{"formula": "LiCl(100) (Fm-3m)/MgO2H2(0001) (P-3m1) heterostructure", "xc": "ML-r2SCAN+rVV10 with HSE06 band edges", "valence band step from MgO2H2 to LiCl [eV]": -1.46}
{"formula": "CuAlTe2(110) (I-42d)/Ba3V2O8(01-15) (R-3m) heterostructure, coincidence cell 2", "xc": "ML-r2SCAN+rVV10 with HSE06 band edges", "valence band step from Ba3V2O8 to CuAlTe2 [eV]": 3.69}
{"formula": "P-4m2 InGaP2(112) [zincblende (110)] on Pnma YCrO3(001)", "xc": "ML-r2SCAN+rVV10 with HSE06 band edges", "valence band step from YCrO3 to InGaP2 [eV]": 1.75}
{"formula": "P4/nmm ThOTe(001) on Cc Cu2SnS3(010)", "xc": "ML-r2SCAN+rVV10 with HSE06 band edges", "valence band step from Cu2SnS3 to ThOTe [eV]": 0.01}
{"formula": "Cmc21 K2Se3(010) on C2/c BiVO4(010)", "xc": "ML-r2SCAN+rVV10 with HSE06 band edges", "valence band step from BiVO4 to K2Se3 [eV]": 1.70}
{"formula": "Pnma La2TiO5(001) on C2/m Zn2V2O7(110), fit 2", "xc": "ML-r2SCAN+rVV10 with HSE06 band edges", "valence band step from Zn2V2O7 to La2TiO5 [eV]": 0.25}
{"formula": "Fm-3m LiBr(100) on I41/amd ScVO4(101)", "xc": "ML-r2SCAN+rVV10 with HSE06 band edges", "valence band step from ScVO4 to LiBr [eV]": 1.31}
{"formula": "R-3m KPrO2(0001) on P-3m1 SrMg2Bi2(0001)", "xc": "ML-r2SCAN+rVV10 with HSE06 band edges", "remark": "4f levels left out", "valence band step from SrMg2Bi2 to KPrO2 [eV]": -0.03}